Ba₄SiI₄ (401̄) [C2/m] by ML-r2SCAN+rVV10 -> surface energy 0.29 J/m2